Estimates, from a fitted model

# ML-estimated linear thermal expansion coefficient [10⁻⁶ K⁻¹]
Be2Ag2Ge6O15 (Cmc21) is 6.1
Be2TaN3 is 6.4
KRb3Cl4 is 38.0
RuMg2O4 is 7.8
Eu2Ge2O7 is 5.8
Cs2.94Rb0.06Sb2I9 is 35.4
Ba2Ta1.84Nb0.16O7 (Fd-3m) is 10.6
Li7Hf2Ge6BiO21 is 8.5
Ga0.9Sc0.1N is 4.7
Mo0.5V0.5 is 7.4
ZrSiF6 is 12.3
HfCaLa2O6 is 8.9
Ag0.81S0.19 is 20.8
LiSnSbS4 is 16.7
FeMg2F6 is 11.7
SiH11C6N is 29.8
PbIn6Cl10 is 27.8
Co3CrCu2S8 is 10.6
TlCa2 is 22.6
Nb1.9Hf0.1InC is 8.5
SeF6 (selenium(VI) fluoride) is 35.3
Y2NiS4 (Fd-3m) is 11.9
Mn2.28Sn1.72 is 17.7
AlNaCa2Ge2 is 19.3